Estimates, from a fitted model

# ML-estimated band gap [eV]; ML-estimated thermal conductivity κ [W/m·K]; ML-estimated melting point [K]
Al₀.₈₂Mn₀.₁₈N: 4.26, 13.7, 2200
Mn₀.₂₅Fe₀.₇₅As₂O₄: 2.31, 2.36, 930
AgHg2InSe4: 0.43, 0.87, 1100
Ag1 Ba1 Hg2 La1 Te5: 0.90, 0.369, 1200
Ba2CuO2I2: 1.91, 1.76, 1200
Al13 Na3 Se21: 3.35, 1.52, 1200
S1 Se2 Tm2: 2.33, 2.25, 1800
Na2SrSiS4: 4.33, 1.53, 1400
Hg1 Te8 Zn7: 1.62, 2.24, 1300
Na3 O4 [P2₁/c]: 2.09, 2.77, 770
Ag1 Nd1 S3 Sr1: 2.55, 1.18, 1500
In₈O₂.₄Te₁₂.₆: 0.84, 0.70, 880
B1 O8 Pr1 Ta2: 4.21, 2.11, 1900
Cs₂AgBiBr₂.₉I₃.₁: 2.05, 0.298, 800
Ca4 O12 Si1 Ti3: 3.49, 2.59, 1900
O4 Se4 Sn1 Tb4: 1.22, 1.59, 1800